Estimated by a model fitted to DFT

| Crystal | Theory | Remark | Result |
|---|---|---|---|
| cubic Mo3Si(110) with a rhombohedral LiPb(01-12) overlayer | surrogate r²SCAN+rVV10 | - | separation work 2.4 J m⁻² |
| α-SrTa2O6(100) with an orthorhombic ZnGeN2(010) overlayer | surrogate r²SCAN+rVV10 | - | separation work 1 J m⁻² |
| Im-3m Na(100) on P-3m1 Ta2C(01-11) | surrogate r²SCAN+rVV10 | - | separation work 1.1 J m⁻² |
| tetragonal Pt2Si(101) with a cubic PtSn2(111) overlayer | surrogate r²SCAN+rVV10 | - | separation work 1.8 J m⁻² |
| CaF2(110) with a Ca(001) overlayer | surrogate r²SCAN+rVV10 | this method failed a lab check: a work of adhesion's change between two substrates | ideal work of separation (W_sep) 0.6 J m⁻² |
| α-BaCu2Se2(001) with a β-Co(110) overlayer | surrogate r²SCAN+rVV10 | this method failed a lab check: work of separation | separation work 2.7 J m⁻² |
| orthorhombic Ca2Si(100) with a rhombohedral RbPrSe2(10-14) overlayer | surrogate r²SCAN+rVV10 | - | separation work 0.9 J m⁻² |
| I4/mmm La2BiO2(101) on Pnma Ni2Ge(001) | surrogate r²SCAN+rVV10 | - | separation work 2 J m⁻² |
| NaCl-type InTe(111) with a TiAl3-type NbGa3(112) overlayer | surrogate r²SCAN+rVV10 | - | separation work 1.4 J m⁻² |
| cubic GeTe(111) with a cubic Nb3Al2C(100) overlayer | surrogate r²SCAN+rVV10 | this method failed a lab check: work of separation | separation work 2.2 J m⁻² |
| hexagonal BN(0001) with a hexagonal NbN(10-12) overlayer | surrogate r²SCAN+rVV10 | this method failed a lab check: work of separation | separation work 0.9 J m⁻² |
| orthorhombic RuSb2(101) with an orthorhombic InOF(011) overlayer | surrogate r²SCAN+rVV10 | - | separation work 1.2 J m⁻² |
| P2/c YTaO4(010) on R3m InSe(0001) | surrogate r²SCAN+rVV10 | - | separation work 0.3 J m⁻² |
| hexagonal MoP(10-11) with a cubic RhSi(100) overlayer | surrogate r²SCAN+rVV10 | - | separation work 3.1 J m⁻² |
| hexagonal Hf3Al3C5(0001) with a tetragonal Mn2Au(103) overlayer | surrogate r²SCAN+rVV10 | - | separation work 2.7 J m⁻² |
| P-3m1 Ni2In3(01-11) on R-3m Ti8C5(01-12) | surrogate r²SCAN+rVV10 | - | separation work 2.9 J m⁻² |
| rhombohedral RbLuO2(10-14) with a rhombohedral Y6WO12(11-20) overlayer | surrogate r²SCAN+rVV10 | - | separation work 1.1 J m⁻² |
| orthorhombic CaSnO3(001) with a monoclinic ZrTe3(001) overlayer | surrogate r²SCAN+rVV10 | this method failed a lab check: work of separation | separation work 0.4 J m⁻² |
| R-3c LaAlO3(11-20) on F-43m TbNiSb(110) | surrogate r²SCAN+rVV10 | - | separation work 1.5 J m⁻² |
| rock salt-structured TaN(001) with a Tl(0001) overlayer | surrogate r²SCAN+rVV10 | this method has passed no lab check, and failed one on pairs that react | ideal work of separation (W_sep) 1.1 J m⁻² |
| hexagonal VB2(10-11) with a cubic BaMoO3(100) overlayer | surrogate r²SCAN+rVV10 | - | separation work 2.1 J m⁻² |
| MoO2(010) with a W(110) overlayer | surrogate r²SCAN+rVV10 | this method has passed no lab check, and failed one on pairs that react | ideal work of separation (W_sep) 3.3 J m⁻² |
| Imm2 Cu2SnTe3(010) on Fd-3m HfMo2(110) | surrogate r²SCAN+rVV10 | - | separation work 2.9 J m⁻² |
| P-3m1 Co2AlSi2(01-11) on Cmce CoGe2(111) | surrogate r²SCAN+rVV10 | - | separation work 3 J m⁻² |
| Fm-3m Ag(110) on Pm-3m HfRu(100) | surrogate r²SCAN+rVV10 | - | separation work 3.1 J m⁻² |
| hexagonal Mg(0001) with an orthorhombic Cu3Sn(001) overlayer | surrogate r²SCAN+rVV10 | - | separation work 1.6 J m⁻² |
| cubic K2PtCl6(100) with a cubic MgAu(100) overlayer | surrogate r²SCAN+rVV10 | this method failed a lab check: work of separation | separation work 0.5 J m⁻² |
| orthorhombic Y3TaO7(110) with a hexagonal Zr(0001) overlayer | surrogate r²SCAN+rVV10 | this method failed a lab check: work of separation | separation work 2.3 J m⁻² |
| rhombohedral Sb(0001) with a tetragonal CoPt(100) overlayer | surrogate r²SCAN+rVV10 | - | separation work 2.2 J m⁻² |
| cubic AlSb(110) with a tetragonal TiGa3(101) overlayer | surrogate r²SCAN+rVV10 | this method failed a lab check: work of separation | separation work 1.5 J m⁻² |
| full-Heusler Co2FeAl(100) with a cubic ZrIr3(111) overlayer | surrogate r²SCAN+rVV10 | - | separation work 4.5 J m⁻² |
| Pm-3n V3Si(110) on Fm-3m NiSi2(110) | surrogate r²SCAN+rVV10 | - | separation work 4.4 J m⁻² |